Properties predicted by machine learning for real and hypothetical materials (not calculations):

amorphous Y52Zr27P21 oxide | ML-r²SCAN with HSE06's shift (remark: a learned potential made the glass; this method failed a lab check) | predicted Tauc gap: 5.52 eV